Formula & Method & Remark & Young's modulus [GPa] \\
\hline
amorphous Ag86Si14 oxide & ML-r2SCAN+rVV10 & a learned potential made the glass & 60 \\
amorphous C33B29N38 at 3.587 g/cm³ & ML-r2SCAN+rVV10 & a learned potential made the glass & 690 \\
a-Si-N-H-C (18 at.% N, 16 at.% H and 9 at.% C, balance Si, 2.058 g/cc) & ML-r2SCAN+rVV10 & a learned potential made the glass & 96 \\
amorphous Zn87In13 oxide & ML-r2SCAN+rVV10 & a learned potential made the glass & 92 \\